Estimates for ideal, clean interfaces

When tetragonal iron platinum (001)/cuprite cuprous oxide (110) is calculated with ML-predicted r2SCAN+rVV10 (remark: this method failed a lab check: work of separation), the work of interfacial separation is 2.46 J/m2.